To the reader: each result here is what a machine-learned model estimates the named functional would give, not a calculation or measurement. Some random noise has been added.

With the surrogate DFT-HSE06 functional, the binding energy of the complex for neutral defects (positive if bound) for the Mn-Se pair (Mnᵢ–Se_C) in zinc blende SiC works out to 0.6 eV.
For reference, the surrogate DFT-HSE06 binding energy (cost of moving the two defects far apart, all species neutral) for 1L MoSe2 with titanium at a site normally held by Mo sitting right next to an adsorbed zinc atom is 1.8 eV.
For the Pd-Pt pair (Pd_i–Pt_In) in zinc-blende indium phosphide, surrogate DFT-HSE06 gives the E_bind for neutral pair from neutral constituents (energy released on pairing) as 0.2 eV.
Using surrogate DFT-HSE06, we find that the binding energy of the complex (neutral pair from neutral constituents, energy released on pairing) for a pair made of a Si vacancy and a N interstitial defect in tetragonal zirconium(IV) silicate (I4_1/amd) is about 8.1 eV.
For Cd on In's site next to interstitial Ru in bixbyite In2O3 (Ia-3), surrogate DFT-HSE06 gives the Eb (positive if bound) for neutral pair from neutral constituents as 3.1 eV.
If you need the binding energy (positive if they attract) (between neutral defects) for Al on B's site next to interstitial S in h-BN (P63/mmc), surrogate DFT-HSE06 gives about 1.6 eV.
Checked the surrogate DFT-HSE06 binding energy (positive if they attract) (between neutral defects) for titanium incorporated on the hafnium sublattice complexed with arsenic incorporated on the hafnium sublattice (Ti_Hf–As_Hf) in hafnon (HfSiO₄) and got 1.31 eV.
In the case of the first-neighbour pair formed by one nickel atom adsorbed on the sheet and an adsorbed hydrogen atom in 1L MoSe2 (remark: all defects neutral), the binding energy from surrogate DFT-HSE06 is about 1.41 eV.
Applied to Bi on Ge's site next to H on O's site in rutile GeO2 (P42/mnm), surrogate DFT-HSE06 gives the E_b (neutral defects, positive if bound) as 2.3 eV.
For Sb on As's site next to interstitial Mn in cubic BAs (F-43m), surrogate DFT-HSE06 gives the pairing energy (neutral defects, positive = bound) as 0.5 eV.
With surrogate DFT-HSE06, the binding energy (positive if they attract) (between neutral defects) for the C_Zr-Ga_Zr associate in ordered Hf0.5Zr0.5O2 (Pc, No. 7, ordered alloy phase) is about 0.4 eV.
